Estimated by a model fitted to DFT

{"compound": "Pnma Ca2Sn(001) on P2/c InTaO4(110)", "method": "surrogate r2SCAN+rVV10", "interface separation energy [J m⁻²]": 2.4}
{"compound": "Pnma SrCaGe(100) on I41/amd ScVO4(110)", "method": "surrogate r2SCAN+rVV10", "interface separation energy [J m⁻²]": 0.9}
{"compound": "cubic TmIn3 (100) deposited on cubic SrO (100)", "method": "surrogate r2SCAN+rVV10", "remark": "this method failed a lab check: work of separation", "interface separation energy [J m⁻²]": 0.8}
{"compound": "Y (0001)/Mo-terminated Mo3Si (110)", "method": "surrogate r2SCAN+rVV10", "remark": "this method has passed no lab check, and failed one on pairs that react", "work of interfacial separation per unit area [J m⁻²]": 3.5}
{"compound": "Im-3m Na(100) on I4/mmm TiGa3(112)", "method": "surrogate r2SCAN+rVV10", "interface separation energy [J m⁻²]": 1}
{"compound": "Fm-3m RbI(110) on Ibam Ba2ZnSb2(010)", "method": "surrogate r2SCAN+rVV10", "interface separation energy [J m⁻²]": 0.4}
{"compound": "TiAl(101) on Li2O(111) (antifluorite structure)", "method": "surrogate r2SCAN+rVV10", "remark": "this method failed a lab check: a work of adhesion's change between two substrates", "work of interfacial separation per unit area [J m⁻²]": 0.8}
{"compound": "cubic LaB6 (111) deposited on cubic CoGa (110)", "method": "surrogate r2SCAN+rVV10", "interface separation energy [J m⁻²]": 2.1}
{"compound": "cubic Co2FeSi (111) deposited on cubic Ge (111)", "method": "surrogate r2SCAN+rVV10", "remark": "this method failed a lab check: work of separation", "interface separation energy [J m⁻²]": 3.3}
{"compound": "orthorhombic ScAlO3 (001) deposited on rhombohedral IrF3 (01-12)", "method": "surrogate r2SCAN+rVV10", "interface separation energy [J m⁻²]": 2.2}
{"compound": "cubic HfIr3 (111) deposited on cubic YP (100)", "method": "surrogate r2SCAN+rVV10", "interface separation energy [J m⁻²]": 2.8}
{"compound": "Pm-3m ScPt3(110) on Immm LiC(011)", "method": "surrogate r2SCAN+rVV10", "remark": "this method failed a lab check: work of separation", "interface separation energy [J m⁻²]": 2.3}